an ML model of a dielectric-dependent hybrid + spin-orbit coupling gives the β-(In0.25Ga0.75)2O3/β-Al0.25In0.25Ga1.5O3 heterojunction grown on β-Al1.25Ga0.75O3(−201) (remark: this method failed a lab check) a valence band step from β-Al0.25In0.25Ga1.5O3 to β-In0.5Ga1.5O3 of 0.21 eV. ML-r²SCAN+rVV10 predicts that amorphous In55Si45 oxynitride with 16% N (remark: a learned potential made the glass) has a ΔEf of -2.08 eV/atom. ML-r2SCAN meta-GGA predicts that Pb2(FeSe3)Br (space group P321) has an average electron effective mass of 6.1 m_e. ML-r²SCAN+rVV10 predicts that C21H21ClSn (space group R3) has an average electron effective mass of 3.8 m_e.